| Crystal | Space group | System | Method | Remark | Result |
|---|---|---|---|---|---|
| CsP$_7$ | Pbcm | one phosphorus and one cesium atom with their lattice sites swapped, charge: 0 | ML-r2SCAN+rVV10 | - | ΔE for site exchange of a nearby atom pair 3.44 eV |
| SrTi(PO4)2(11-2) surface | C2/m | - | ML-r²SCAN | - | IP 7.59 eV |
| amorphous Ti27.6Mg14.2O35.5N22.7 | - | - | ML-r2SCAN with HSE06's shift | a learned potential made the glass; this method failed a lab check | estimated optical band gap (Tauc) 3.21 eV |
| NaCsO | P4/nmm | O diffusion via vacancies, ion charge: -2, path: the easiest | ML-HSE06 on a learned potential's paths | - | E$_{mig}$ 0.79 eV |